Properties predicted by machine learning for real and hypothetical materials (not first-principles results)

| crystal | space group | case | theory | remark | result |
|---|---|---|---|---|---|
| monolithium phosphate | Pna2₁, No. 33 | evaluated at temperature T = 300 K | ML-r2SCAN | - | monoisotopic lattice thermal conductivity 2.57 W/(m·K) |
| Ti₆InBi | Amm2, No. 38 | - | ML-r2SCAN | - | modulus of rigidity (G) 47.9 GPa |
| largely disordered CrMg on amorphous HfO2 | - | - | ML-r2SCAN | a learned potential made the glass | unrelaxed work of adhesion 2.76 J/m^2 |
| B in Al at 850 K | - | - | ML-r2SCAN | - | grain boundary segregation free energy -0.76 eV |